These calculated values have been blurred a little, so none is exact

Calculations on a nearest-neighbor pair of a Si atom occupying a Ge site and substitutional N on the O sublattice in rutile GeO2 with approximate HSE06 yield a binding energy with the Fermi level at the conduction band's bottom of 0.24 eV. With approximate HSE06, we obtain for the first-neighbour pair formed by the F-on-O substitution and a single Zr atom replacing Ga in β-Ga2O3 a binding energy with pair and constituents neutral of -0.02 eV. Calculations on interstitial F next to interstitial F in fluorite CaF2 with approximate HSE06 yield a binding energy for F_i(0) + F_i(0) → F_i–F_i(0) of 0.26 eV. Calculations on substitutional F on the O site as a nearest neighbour of a vacant O site in baddeleyite-type HfO2 with approximate HSE06 yield a charge-conserving binding energy for F_O(0) + v_O(-2) → F_O–v_O(-2) of 0.79 eV. With approximate HSE06, we obtain for F occupying one O site and substitutional C on the O site side by side in Hf0.5Zr0.5O2 in hafnia's polar orthorhombic form, with Hf and Zr in alternate (001) planes a binding energy (positive if they attract) (C_O(-2) + F_O(+1) → C_O–F_O(-1)) of 0.72 eV. With approximate HSE06, we obtain for substitutional Cd on the Ga site and the P_N substitutional defect side by side in wurtzite GaN (P63mc) (remark: Cd_Ga–P_N(+4) can rearrange into a lower defect; Cd_Ga–P_N(+4) may not be converged; Cd_Ga–P_N can rearrange into a lower defect) a binding energy (positive if they attract) (Cd_Ga(+1) + P_N(+1) + 2 h⁺ → Cd_Ga–P_N(+4)) of 2.14 eV. Calculations on substitutional Si on the Al sublattice beside substitutional Mg on the Al sublattice in rhombohedral LaAlO3 (R-3c) with approximate HSE06 yield an energy released by the reaction Mg_Al(0) + Si_Al(+1) → Mg_Al–Si_Al(+1) of 0.09 eV. Calculations on one N atom in place of a host O atom next to La substituting for Zr in zircon, ZrSiO4 with approximate HSE06 yield a binding energy of the complex formed via La_Zr(-1) + N_O(+1) → La_Zr–N_O(0) of 0.37 eV. With approximate HSE06, we obtain for substitutional N on the O site and an interstitial Cu atom on neighbouring sites in corundum (Al2O3) (remark: N_O–Cu_i(+5) may not be converged; N_O(+4) may not be converged) a binding energy (Fermi level at the valence band's top) of -2.47 eV. Calculations on Ga occupying one Zr site with Ti on the Zr sublattice as its nearest neighbour in monoclinic ZrO2 (P21/c) with approximate HSE06 yield a binding energy at E_F = mid-gap of 0.06 eV. With approximate HSE06, we obtain for a complex of magnesium replacing a zinc atom and the zinc vacancy in InGaZnO4 (P2/m) (an ordered alloy) (remark: the host may rearrange around Mg_Zn–v_Zn(+1); a lower state of Mg_Zn–v_Zn(+1) may be missing; the host may rearrange around v_Zn(+1); a lower state of v_Zn(+1) may be missing) a binding energy of the +1 complex of -0.62 eV. With approximate HSE06, we obtain for Ca on Y's site next to a vacancy of Y in cubic Y2O3 (Ia-3) (remark: the host may rearrange around Ca_Y–v_Y(-1)) a binding energy (positive if they attract) (Ca_Y(-1) + v_Y(0) → Ca_Y–v_Y(-1)) of 0.39 eV. Calculations on the nearest-neighbour pair of substitutional F on the O site and a single F atom replacing O in HfSiO4 (I41/amd) with approximate HSE06 (remark: F_O–F_O(0) has rearranged away from the named sites; the host may rearrange around F_O–F_O(0)) yield a binding energy of the neutral pair of 2.59 eV. Calculations on the Zr_Si-Cu_i pair in α-quartz SiO2 with approximate HSE06 yield a binding energy (positive if they attract) (Zr_Si(0) + Cu_i(+2) → Zr_Si–Cu_i(+2)) of 0.75 eV.